ML estimates for materials that may not exist (not simulated directly)

[ML-r2SCAN with HSE06 band edges] YCu2/aluminum arsenide (110) Schottky junction (remark: this method failed a lab check): Schottky barrier to the conduction band = 0.7 eV
[ML-r2SCAN with HSE06 band edges] dihafnium silicide/6H-SiC(0001) Schottky junction (remark: this method failed a lab check): Schottky barrier to the conduction band = 0.9 eV